Q: What does ML-hybrid DFT (HSE06) give for a (001)-oriented surface of NaAuF4 (space group I4/mcm, tetragonal) (from the bulk band edges)?
A: The ionization potential (IP) is 8.8 eV.

Q: What does ML-DFT (r2SCAN) give for the (001) surface of C5H8N2O5 (space group P-1) (from the bulk band edges)?
A: The ionization potential (IP) is 6.4 eV.

Task: estimate the ML-hybrid DFT (HSE06) result for a (10-13)-oriented surface of Cd4Se3S (space group P6_3mc, hexagonal) (from the bulk band edges).
Answer: ionization potential (IP) 6.4 eV

Task: estimate the ML-DFT (r2SCAN) result for a (103)-oriented surface of Al2MoO6 (space group I4_1/amd, tetragonal) (from the bulk band edges).
Answer: ionization potential (IP) 7.8 eV

Q: What does ML-hybrid DFT (HSE06) give for a (010)-oriented surface of C12H8CdN2O5 (space group P-1, triclinic) (from the bulk band edges)?
A: The ionization potential (IP) is 6.9 eV.

Task: estimate the ML-r2SCAN+U result for a (01-18)-oriented surface of NiSnO3 (space group R-3c, rhombohedral) (from the bulk band edges).
Answer: ionization potential (IP) 7.2 eV

Task: estimate the ML-hybrid DFT (HSE06) result for a (10-12)-oriented surface of TbGaTeO6 (space group P-31c, trigonal) (from the bulk band edges) (remark: 4f levels left out).
Answer: ionization potential (IP) 8.7 eV

Q: What does ML-r2SCAN+rVV10 give for the (110) surface of In3AsSe2Te (space group Pmn21) (from the bulk band edges)?
A: The ionization potential (IP) is 5.4 eV.